According to ML-DFT (PBEsol), Al₂B₆Fe₂Si (Cmmm, orthorhombic) has an estimated band gap of 0.00 eV. At the ML-r2SCAN meta-GGA level, Ru6PdSe2 (P-62m) shows an estimated band gap of 0.00 eV. According to ML-r²SCAN+rVV10, RbMgScTe3 (P21) has an estimated band gap of 1.56 eV. According to ML-r2SCAN meta-GGA, ScZn₃Zr₂ (P4/mmm, tetragonal) has an estimated band gap of 0.00 eV. At the ML-r2SCAN meta-GGA level, Mn2Pd8As (P4/mmm) shows an estimated band gap of 0.00 eV. According to ML-r²SCAN+rVV10, CeZrF7 (P21) has an estimated band gap of 1.11 eV. According to ML-r2SCAN meta-GGA, Al₃₆Fe₂Ti₃Zr₅ (C2, monoclinic) has an estimated band gap of 0.00 eV. According to ML-r²SCAN+U, Ni2CoV3(TiO4)6 (P3m1) has an estimated band gap of 0.42 eV. According to ML-r2SCAN meta-GGA, BaDy₄O₁₂SeSi₃ (P6̄, hexagonal) (remark: 4f levels left out) has an estimated band gap of 3.44 eV. According to ML-r2SCAN meta-GGA, Rh₄SiSnZn₂ (P4/mmm, tetragonal) has an estimated band gap of 0.00 eV. At the ML-r²SCAN+rVV10 level, AsNa₂SbSe₄ (P1̄, triclinic) shows an estimated band gap of 1.19 eV. At the ML-r2SCAN meta-GGA level, Co₂Ir₆Ni (Fmmm, orthorhombic) shows an estimated band gap of 0.00 eV. At the ML-r2SCAN meta-GGA level, Gd₂MnSi₂ (C2/m, monoclinic) shows an estimated band gap of 0.00 eV. At the ML-r²SCAN+rVV10 level, C₉H₁₀N₄O (P1̄, triclinic) shows an estimated band gap of 3.07 eV. According to ML-optB86b-vdW, AgInPb2O6 (Pmc21) has an estimated band gap of 0.00 eV. At the ML-r²SCAN+rVV10 level, AgPd₆Sb (P4/mmm, tetragonal) shows an estimated band gap of 0.00 eV. According to ML-DFT (PBEsol), Al₂Ba₃Hf₇Lu₂Te₅ (I4/mmm, tetragonal) has an estimated band gap of 0.00 eV. At the ML-r2SCAN meta-GGA level, CeNa₂PuSe₄ (P2/m, monoclinic) shows an estimated band gap of 0.37 eV. According to ML-r²SCAN+rVV10, NaSTl (P4/nmm, tetragonal) has an estimated band gap of 1.24 eV. At the ML-r²SCAN+rVV10 level, Br₈HgSr₃ (R3̄m, rhombohedral) shows an estimated band gap of 2.04 eV. At the ML-r2SCAN meta-GGA level, (VO)2P2O7 (Pbcn) shows an estimated band gap of 1.19 eV. At the ML-r2SCAN meta-GGA level, La₃NTe₂ (P4₂/m, tetragonal) shows an estimated band gap of 0.00 eV. According to ML-r²SCAN+U, MnNiO₂ (R3̄m, rhombohedral) has an estimated band gap of 2.24 eV. At the ML-r²SCAN+rVV10 level, CsS₃ScTe₂Y₂ (I4̄, tetragonal) shows an estimated band gap of 1.77 eV.